Machine-learning estimates, not calculations

Formula  Theory  Remark  Work of separation [J/m²]
P4/mmm NbRu(110) on P63/mmc V2AlC(10-10)  ML-predicted r2SCAN+rVV10  -  3.15
film of CuZn (110) on Mo5Si3 (101)  ML-predicted r2SCAN+rVV10  this method has passed no lab check, and failed one on pairs that react  3.14
Na (110)/NaH (100)  ML-predicted r2SCAN+rVV10  this method failed a lab check: work of separation  0.24
Sb2Te2Se (0001)/InP (111)B  ML-predicted r2SCAN+rVV10  -  0.33
MgSiAs2 (100)/Rb2Te (111)  ML-predicted r2SCAN+rVV10  -  0.7
WTe2 (001)/hexagonal MoTe2 (0001)  ML-predicted r2SCAN+rVV10  this method failed a lab check: work of separation  0.31
Nb2GaC (0001)/CdTe (111)A  ML-predicted r2SCAN+rVV10  this method failed a lab check: work of separation  2.28
MoSi2 (101)/CuInTe2 (110)  ML-predicted r2SCAN+rVV10  this method failed a lab check: work of separation  1.41